Compound  Space group  Case  Theory  Monoisotopic lattice thermal conductivity [W/mK]
CaO₆Sc₂V  P1  300 K  ML-r2SCAN+U  6.4